To the reader: each result here is what a machine-learned model estimates the named functional would give, not a calculation or measurement. Some random noise has been added.

ML-r2SCAN interfacial work of separation for an interface holding F at 0.43 monolayer coverage between Bi(0001) and YB6(111) (remark: not checked against measurements): 0.02 J/m^2.
Note on the In(101)-on-NbB(010) interface carrying 13.1 atoms of O per square nanometre (remark: this method has passed no lab check, and failed one on pairs that react): interfacial work of separation with ML-r²SCAN+rVV10 is 1.6 J/m^2.
The ML-r2SCAN functional places the work of adhesion (energy per area to part the interface into relaxed surfaces, leaving the impurity where the energy is lower) for an interface holding C at an areal density of 9.7 nm^-2 between Zn(0001) and B-terminated W2B(001) (remark: not checked against measurements) at 1.0 J/m^2.
The short answer is that the ML-r2SCAN relaxed film-substrate work of separation for the W(110)/B-terminated Mo2B(001) interface after the addition of N at a dose of 6.5e14 cm^-2 (remark: not checked against measurements) is 3.24 J/m^2.
The value we adopt for the ML-r2SCAN relaxed separation work of the Au(001)/ZnF2(110) boundary decorated with F at 0.83 monolayer coverage (remark: not checked against measurements) is 0.76 J/m^2.
The ML-r2SCAN result for the film-substrate work of separation (including relaxation, with the impurity remaining on the surface where it is more stable) of an overlayer of Cu(111) on N-terminated tungsten carbide-type TaN(10-12) with 9.7 atoms/nm² of F at the buried interface (remark: not checked against measurements) is about 0.0 J/m^2.
[ML-r²SCAN+rVV10] The relaxed separation work for Ag(111) on Si2N2O(010) with an amount of H equivalent to 0.83 ML trapped beneath the film (remark: this method failed its lab check) is about 0.4 J/m^2.
Going by ML-r²SCAN+rVV10, the relaxed work of separation (impurity left on the energetically preferred surface) for an overlayer of In(101) on N-terminated tungsten carbide-type TaN(0001) with 7.5 atoms/nm² of N at the buried interface (remark: this method has passed no lab check, and failed one on pairs that react) should be about 1.72 J/m^2.
When the Ag(111)-on-Ti2N(101) interface carrying Cl at 1/2 monolayer coverage (remark: not checked against measurements) is treated with ML-r2SCAN, the work of separation (relaxed, with the impurity staying on whichever surface gives the lower energy) is 0.1 J/m^2.
Checked the ML-r²SCAN+rVV10 impurity-modified work of separation for a layer of Sn(100) on a substrate of ZnO(10-10) with Cr at 10.2 atoms per nm² sandwiched between them (remark: this method failed a lab check: a work of adhesion's change between two substrates) and got about 2.1 J/m^2.
The value we adopt for the ML-r2SCAN relaxed adhesion energy (work per area to split the interface, minimized over which surface keeps the impurity) of an overlayer of Ta(110) on tetragonal zirconia-type ZrO2(101) with C impurities at 7.3e14 cm⁻² at the buried interface (remark: not checked against measurements) is 0.3 J/m^2.
When the Cr(110)-on-Zr-terminated SrZrO3(101) interface carrying O at an areal density of 11.9 nm^-2 (remark: this method failed a lab check: a work of adhesion's change between two substrates) is treated with ML-r²SCAN+rVV10, the relaxed separation work (lower of the values for leaving the impurity on the film or on the substrate) is about 1.20 J/m^2.
Note on the Sc(0001)/Si2N2O(110) interface after the addition of 0.80 ML of Zr (remark: not checked against measurements): relaxed separation energy per unit area with ML-r2SCAN is about 2.24 J/m^2.
Within the ML-r2SCAN approximation, the interfacial work of separation for Ir(111) on RuB2(110) with 10.6 atoms of S per square nanometre trapped beneath the film (remark: not checked against measurements) takes the value 1.2 J/m^2.
Entry for Cd(0001)/polar orthorhombic hafnia-type HfO2(110) with 6.2 atoms/nm² of F between film and substrate (remark: this method failed a lab check: a work of adhesion's change between two substrates): ML-r²SCAN+rVV10 work of separation after relaxation = 2.2 J/m^2.
[ML-r2SCAN] The relaxed interfacial work of separation for Pb(001) in contact with LaB6(111) across an interface containing 2.7e14 B atoms per square centimetre (remark: not checked against measurements) is 0.8 J/m^2.
Here the interfacial work of separation for the In(101)/Sr-terminated SrMoO3(001) interface with 1.12 ML of O (remark: this method has passed no lab check, and failed one on pairs that react) is given by ML-r²SCAN+rVV10 as about 1.7 J/m^2.
